We used a machine-learned model to estimate what the named method would give for every value below; these are not calculations or measurements. Some random noise has been added.

Entry for an interstitial molybdenum atom at the junction of Tm and SiGe (001) (remark: an idealized interface): surrogate r2SCAN meta-GGA dopant segregation energy (positive if the dopant prefers the semiconductor interior to every interface site) = -1.87 eV.
The predicted segregation energy per atom (most stable interface position minus a position inside the semiconductor) for Ta3Sn (relaxed from COD 4123983) on Si (111) with the selenium-on-Si substitution at the interface (remark: an idealized interface), using surrogate r2SCAN meta-GGA, is about -2.09 eV.
The short answer is that the surrogate r2SCAN meta-GGA dopant segregation energy for the a-Hf0.7Al0.3O1.59N0.18/SiGe (001) interface with vanadium at an interstitial site (remark: an idealized interface; a learned potential made the glass) is -0.5 eV.
Method: surrogate r2SCAN meta-GGA; property: dopant segregation energy (best interface site relative to the semiconductor interior, negative if the interface is preferred); structure: the tin-on-Si substitution at the interface of Ta2Si on Si (001) (remark: an idealized interface); value: about -0.13 eV.
The table lists the surrogate r2SCAN meta-GGA bulk-to-interface segregation energy for zinc on a host lattice site located at the Si (001)/BaSi (relaxed from COD 2311051) boundary (remark: an idealized interface) as -2.2 eV.
Method: surrogate r2SCAN meta-GGA; property: best-site segregation energy; structure: a single sulfur atom replacing Si at the HfRh/Si (111) interface (remark: an idealized interface); value: -2.3 eV.
With surrogate r2SCAN meta-GGA, the segregation energy (final minus initial energy as the dopant leaves the semiconductor interior for the best interface site) for the MoN/Si (001) interface with the niobium interstitial (remark: an idealized interface) is -2.0 eV.
